Calculated results with some random noise added

approximate HSE06 run on α-quartz SiO2 in No. 154, defect pair of Hf replacing Si and an O vacancy (remark: at or just beyond a band edge in HSE06) finished: trap level Et − Ev (-1/-2) = 7.9 eV
approximate HSE06 run on zinc-blende BN, vacancy-assisted diffusion of substitutional Si on B sites, charge state -2 finished: barrier to long-range migration in three dimensions = 3.94 eV
approximate r²SCAN run on rutile TiO2, interstitial Ca (Ca_i) diffusion, charge state +2 (remark: The test that the top is a first-order saddle didn't settle) finished: migration energy barrier along the [0 0 1] direction = 1.44 eV
approximate HSE06 run on zinc-blende SiC, defect pair of O replacing C and H in an interstitial position finished: Eb for (O_C–H_i)^+3 from O_C^+2 + H_i^+1 (> 0 is attractive) = -0.63 eV
approximate HSE06 run on diamond cubic Si in Fd-3m, Ag on Si's site next to interstitial H (remark: at or just beyond a band edge in HSE06) finished: trap level Et − Ev (-1/-2) = 0.99 eV
approximate HSE06 run on HfZrO4 in Pc, Sr on Hf's site next to W on Hf's site, an ordered alloy finished: Eb for neutral pair from neutral constituents (> 0 is attractive) = 5.56 eV
approximate HSE06 run on wurtzite ZnO, defect pair of Mg replacing Zn and a Zn vacancy finished: Eb for Fermi energy at the conduction band edge (> 0 is attractive) = 0.52 eV
approximate HSE06 run on diamond (C), defect pair of a Mg substitutional and H in an interstitial position finished: Eb for (Mg_C–H_i)^0 from Mg_C^0 + H_i^0 (> 0 is attractive) = 3.45 eV